Machine-learning estimates, not calculations

According to surrogate HSE06, carbon incorporated on the nitrogen sublattice complexed with cadmium incorporated on the boron sublattice in BN (F-43m) has a binding energy Eb for C_{N}^+ + Cd_{B}^+ + h⁺ ⇌ (C_{N}–Cd_{B})^3+ (positive means attraction) of 2.08 eV.
According to ML-estimated HSE06, As on N's site next to Nb on Ga's site in wurtzite GaN (P63mc) has a binding energy Eb for Fermi level at the conduction band minimum (positive means attraction) of 0.45 eV.